ML-DFT-r2SCAN predicts that a (101)-oriented tetragonal intermetallic Pt5BeGa2 surface (P4/nmm) has a work function of 4.97 eV.

ML-DFT-r2SCAN gives a (012)-oriented orthorhombic intermetallic Y3Ir3V8 surface (Immm) a work function of 3.49 eV.

ML-r²SCAN+rVV10 gives a (111)-oriented triclinic iron tantalum sulfide FeTa2S6 surface (P-1) a work function of 5.52 eV.

ML-DFT-r2SCAN predicts that a (100)-oriented orthorhombic intermetallic Zn5Co2Ni4 surface (C222_1) has a work function of 4.48 eV.

ML-DFT-r2SCAN predicts that the (100) surface of AlB8 (C2/m) has a work function of 4.58 eV.

ML-r²SCAN+rVV10 predicts that the (11-20) surface of CdGeSe (P3m1) has a work function of 4.48 eV.

ML-DFT-PBEsol gives the (001) surface of Tb4Ga3SiNi3Ru (Pmmn) a work function of 2.79 eV.

ML-DFT-r2SCAN predicts that a (121)-oriented orthorhombic intermetallic Y3Cu4Ga4 surface (Immm) has a work function of 3.80 eV.